- orthorhombic SrMgF4 (strontium magnesium tetrafluoride) in Cmc2_1, No. 36: ML-r2SCAN maximum TSM electromechanical coupling k² 17.1 %